MgZrRh2 in P63/mmc / ML-r²SCAN / plasma frequency: 3.84 eV
Pb4ZrMn3O12 in P4/mmm, O migration by the vacancy mechanism, charge: -2, path: the easiest / ML-r2SCAN on a learned potential's paths / migration barrier: 0.69 eV
rhombohedral Ti₃W₃Pt₂ in R32 / ML-r²SCAN / bulk modulus: 243 GPa
trigonal HfMgSi₂NiPd₂ in P3m1 / ML-r²SCAN / resistivity at 300 K: 21.8 μΩ cm
Na2ErWO4(PO4) in Ibca / ML-r²SCAN (remark: without LO-TO splitting) / highest zone-center phonon frequency: 1132 cm⁻¹
orthorhombic TlScPt(111) slab in Cmcm / ML-r2SCAN+rVV10 / work function: 3.82 eV
AlPaN2 in P3m1 / ML-r²SCAN / bulk modulus: 187 GPa
La2NiTiO6 in Cm / ML-r²SCAN / mean electron effective mass: 3.5 electron masses
Ti₃Ge(110)/SiO₂(001) [P4₃2₁2] stack / ML-r2SCAN+rVV10 with HSE06 band edges (remark: this method failed a lab check) / electron barrier: 2.68 eV
BeGeN2 in Pna21, interstitial N / ML-r2SCAN with HSE06 band edges (remark: further charges may be stable) / transition level above valence band (0/-1): 2.92 eV
junction between Ge₀.₄₃₇₅Si₀.₅₆₂₅ and ZnTe₀.₁₈₇₅Se₀.₈₁₂₅ grown on GaAs(001) / ML-HSE06 + spin-orbit coupling (remark: this method failed a lab check) / hole barrier from the first layer into the second: 0.75 eV
orthorhombic Ta₂Tl₂P₂Pd₃O₁₄ in Imma, P-on-Tl antisite defect (P_{Tl}), at the chemical potential limit most favorable to the defect / ML-r2SCAN with HSE06 band edges (remark: further charges may be stable) / formation energy with Fermi level in mid gap: 4.33 eV
CaSi on O-terminated diamond(001) / ML-r²SCAN / interface energy: -4.26 J/m²
α-W(100)/K₂PtS₂(011) stack, coincidence cell 2 / ML-r2SCAN+rVV10 with HSE06 band edges (remark: this method failed a lab check) / electron barrier: 0.39 eV
cubic Sr₄SnP₄ in P-43n / ML-r2SCAN+rVV10 / formation energy: -1.15 eV per atom
amorphous Al₁₆.₁Nb₁₀.₉Si₇.₂O₆₅.₈ / ML-r²SCAN (remark: a learned potential made the glass) / static dielectric constant: 10.0
TiIr/diamond(110) / ML-r²SCAN / interface energy: 3.25 J/m²
tetragonal LaAg₄Zn₈ in I4/mmm / ML-r²SCAN / plasma frequency: 4.79 eV
orthorhombic CsSbI₄Br₆F₁₂ in Cmcm / ML-r2SCAN+rVV10 / formation energy: -1.43 eV per atom
hexagonal CsRb₄KSb₂ in P-6m2 / ML-r2SCAN+rVV10 / hole mass: 2.55 m_e
PbTiO3/BaSnO3 on CaHf0.75Ge0.25O3(001) / an ML model of a dielectric-dependent hybrid + spin-orbit coupling (remark: this method failed a lab check) / hole barrier from the first layer into the second: 1.83 eV
triclinic Li₂ZnCo₄GeS₁₀ in P-1 / ML-r²SCAN / shear modulus: 44.7 GPa
MoGe₂(001) on top of orthorhombic CsPbBr₃(010) / ML-r2SCAN+rVV10 (remark: this method failed a lab check) / work of separation: 1.04 J/m²
ScTmO3 in R3c / ML-r²SCAN / mean linear thermal expansion at 300 K: 6.1 ppm/K